Surrogate-model predictions

## zinc-blende SiGe, Fe_Ge-Ga_Si complex, an ordered alloy
ML-predicted HSE06 results
fixed-charge binding energy (q = 0): 0.56 eV

## zinc-blende CdTe, single F atom replacing Te adjacent to H at an interstitial site
surrogate HSE06 results
binding energy (attraction positive) for F_Te(+1) + H_i(+1) → F_Te–H_i(+2): 0.44 eV

## bixbyite In2O3 in Ia-3, As on the O site paired with interstitial F
estimated HSE06 results
binding energy of the pair in charge state +4: 2.01 eV

## rock-salt MgO, F_O substitutional defect with a single La atom replacing Mg as its nearest neighbour
ML-estimated HSE06 results
binding energy of the neutral pair: 0.65 eV

## zircon, ZrSiO4, K_Zr substitutional defect paired with an interstitial Li atom at nearest-neighbour distance
ML-estimated HSE06 results
binding energy associated with K_Zr(-1) + Li_i(+1) → K_Zr–Li_i(0): 0.9 eV

## baddeleyite-type HfO2, Be replacing a Hf atom paired with a Zr_Hf substitution
ML-estimated HSE06 results
reaction energy gain for Be_Hf(-2) + Zr_Hf(0) → Be_Hf–Zr_Hf(-2): 0.12 eV

## cubic InP in F-43m, substitutional Hf on the In sublattice next to La at an In site
ML-HSE06 results
binding energy with pair and constituents neutral: 0.04 eV

## ZnTe in F-43m, S on the Te site next to a H atom at an interstitial site
ML-predicted HSE06 results
equilibrium binding energy at the conduction band's bottom: 0.47 eV

## orthorhombic Si2N2O, Ba occupying one Si site adjacent to the Mn-on-Si substitution
estimated HSE06 results
pair binding energy (Ba_Si(0) + Mn_Si(0) → Ba_Si–Mn_Si(0)): 1.1 eV

## diamond cubic Si, Be on Si's site next to interstitial Cl
surrogate HSE06 results
binding energy (positive if they attract) (Be_Si(-2) + Cl_i(+1) → Be_Si–Cl_i(-1)): 1.55 eV

## β-Si3N4, substitutional Fe on the Si site paired with Mg substituting for Si at nearest-neighbour distance
ML-HSE06 results
neutral-state association energy: 1.01 eV

## α-Al2O3, nearest-neighbour configuration of Li at a site normally held by Al and the Li_Al substitutional defect
surrogate HSE06 results
binding energy associated with Li_Al(-1) + Li_Al(0) → Li_Al–Li_Al(-1): 1.09 eV

## monoclinic ZrO2, complex of a Mg_Zr substitution and a Cu atom at an interstitial site
estimated HSE06 results
fixed-charge binding energy (q = 0): 1.67 eV

## alpha-quartz SiO2, complex of a V_Si vacancy and a sodium atom at an interstitial site
ML-estimated HSE06 results
pair binding energy for a Fermi level at the valence band's top: 0.27 eV

## bulk hexagonal BN, F at a N site next to Mn in place of one B atom
ML-HSE06 results
complex binding energy, F_N(+1) + Mn_B(0) → F_N–Mn_B(+1): 3.61 eV

## zinc-blende GaAs, Fe occupying one Ga site immediately neighbouring a single Hf atom replacing Ga
ML-predicted HSE06 results
neutral-state association energy: 1.26 eV

## 3C-SiC, Br_Si-La_Si complex
surrogate HSE06 results
neutral binding energy: 2.2 eV

## rutile GeO2, 1NN complex of Na on the Ge sublattice with the Ca-on-Ge substitution
ML-predicted HSE06 results
energy gain upon Ca_Ge(0) + Na_Ge(0) → Ca_Ge–Na_Ge(0): 2.15 eV

## zinc-blende GaP in F-43m, Al_Ga-Fe_Ga complex
ML-estimated HSE06 results
binding energy for Al_Ga(0) + Fe_Ga(0) → Al_Ga–Fe_Ga(0): 0.05 eV

## monoclinic Ga2O3, complex of substitutional Ge on the Ga sublattice and substitutional Nb on the Ga sublattice
surrogate HSE06 results
charge-neutral pair binding energy: 0.03 eV

## wurtzite AlN, substitutional Be on the Al sublattice paired with Fe on the Al site
ML-HSE06 results
binding energy with pair and constituents neutral: 0.29 eV

## C in Fd-3m, Ge on C's site next to interstitial Mn
ML-predicted HSE06 results
binding energy with pair and constituents neutral: 0.57 eV

## zinc-blende ZnS in F-43m, Mo on Zn's site next to interstitial H
estimated HSE06 results
binding energy (positive if they attract) (Fermi level at the valence band's top): -0.89 eV

## InGaZnO4 in P2/m, Na_Zn-V_Ga complex, an ordered alloy
ML-HSE06 results
charge-neutral pair binding energy: 1.33 eV

## wurtzite ZnO, complex of Be on the Zn site and Sn substituting for Zn
ML-predicted HSE06 results
binding energy (positive if they attract) (between neutral defects): 0.2 eV

## anatase TiO2 in I41/amd, Al on Ti's site next to In on Ti's site
ML-predicted HSE06 results
binding energy evaluated at the host's own trapped hole's level: 0.58 eV

## fluorite CaF2, nearest-neighbor pair of interstitial Ni and Se at a F site
ML-estimated HSE06 results
pair binding energy at total charge +3: -0.04 eV

## zinc-blende AlAs, N occupying one As site with a single H interstitial as its nearest neighbour
surrogate HSE06 results
binding energy (positive if they attract) (N_As(0) + H_i(-1) → N_As–H_i(-1)): 0.83 eV

## wurtzite GaN, F occupying one N site next to the Se_N substitutional defect
ML-estimated HSE06 results
fixed-charge binding energy for F_N(0) + Se_N(+1) → F_N–Se_N(+1): 0.71 eV

## rutile SnO2 in P42/mnm, complex of a Ni atom occupying a Sn site and interstitial Li
ML-predicted HSE06 results
charge-conserving binding energy for Ni_Sn(-1) + Li_i(+1) → Ni_Sn–Li_i(0): 0.83 eV

## rhombohedral LaAlO3, interstitial H directly beside the Sr-on-Al substitution
ML-HSE06 results
binding energy (positive if they attract) (Fermi level at the conduction band's bottom): 0.17 eV

## alpha-SnO, Li on Sn's site next to a vacancy of O
ML-HSE06 results
binding energy (positive if they attract) (Li_Sn(-1) + v_O(0) → Li_Sn–v_O(-1)): 0.03 eV